Q: What does ML-r²SCAN give for Si29C [I-4]?
A: The net spin moment is 0.00 μ_B/atom.

Task: estimate the ML-r²SCAN result for YTi5N6 [C2/m].
Answer: elastic stiffness C66 172 GPa

Q: What does ML-r2SCAN, against HSE06's band edges give for interstitial Cu in Ba2La2O5 [Cmce]?
A: The energy separation between the deepest defect level and the nearest band edge is 1.5 eV.

Q: What does ML-r2SCAN+rVV10 give for La3Pd2Ga9 [Immm]?
A: The theoretical density is 7.6 g cm⁻³.

Q: What does ML-r²SCAN give for Ca2Y2ScCrNi18 [R-3m]?
A: The charge-current spin polarization Pj is 10 %.

Q: What does ML-r2SCAN+rVV10 give for cubic GaSb(100) on orthorhombic FeSe2(010)?
A: The dipole potential step across the interface is -0.4 eV.

Task: estimate the ML-r2SCAN+rVV10 result for Rb2U2NdSe6 [C2/m].
Answer: rms Fermi velocity ⟨v_F²⟩^(1/2) 1.2 ×10⁵ m/s

Task: estimate the ML-r²SCAN result for Ba8Fe8Se21 [C2].
Answer: FM stabilisation energy against the most favourable competing order -319 meV per magnetic atom

Q: What does ML-r2SCAN+U+rVV10 give for Tl2GaRhCl6 [R-3]?
A: The hole DOS effective mass is 5 m_e.

Task: estimate the ML-r2SCAN+rVV10 and r2SCAN result for BeZnS2 [Pna2_1].
Answer: highest longitudinal piezoelectric constant e 0.1 C m⁻²

Q: What does ML-r2SCAN+rVV10 give for ZrO(ClO3)2 [Cmc21] (at 300 K)?
A: The heat-capacity-weighted anharmonic linewidth (% of frequency) is 6.0.

Q: What does ML-r²SCAN give for ZrZn2Be [P4/mmm]?
A: The elastic stiffness C13 is 81 GPa.